Estimates, from a fitted model

For each compound: ML-estimated volume per atom [Å³]; ML-estimated Debye temperature [kelvin]; ML-estimated total thermal conductivity [W m⁻¹ K⁻¹]
Ba17Gd16Zn8Ir4O57, 14.9 340 1.64
LiTl2MoF6, 15.0 230 1.05
SmCoB5S10, 18.1 340 2.04
CsVAs2O7, 15.7 320 1.79
Sr2As2O6F, 14.7 370 1.72
Dy2O5PdSr, 13.4 390 2.17
KErI4, 42 110 0.59
LaFe4B, 14.1 360 10.8
Rb4MgTe3, 43 130 0.79
Gd2Se4Hg6Cl8S, 27 140 0.421
LiCe0.99Eu0.01Sn2, 25 220 4.54
Fe3Rh7 (C2/m), 13.4 420 38.8
LaAl4Ga3O12, 10.2 630 3.67
Mg2Si0.7Ge0.3Ir5B2 (P4/mbm), 12.6 370 38.3
TaGa5H6NCl2, 15.5 220 2.29
NbAg(PSe3)2 (C2), 24 180 1.56
ScMoSi, 16.8 430 10.6
ZrH8N2Cl5, 14.3 250 1.15
K2Zn(SiSe3)2, 27 190 0.86
Cs3Mg2Al7Ge7, 25 260 2.15
TiVCdC, 13.9 470 32.2
AlPdMo6Se10, 20 240 2.54
Na3VP2O8, 11.6 510 2.49
GaAg4Te8, 28 150 0.62
GaCuCF4O, 13.7 250 1.31
K2SrCu2Si6O16, 14.0 430 3.13
Li2.25Na0.75HoSi2O7 (P63/m), 11.6 530 1.97
KH6Pb3NO5, 13.9 200 1.01
TbAl3N4O12, 12.2 430 2.49
CuO14Se2Te2Yb2 (P-1), 14.0 310 2.46
Sn3MoN4, 15.3 310 10.5
Tl2H2PbOF5, 15.8 150 0.486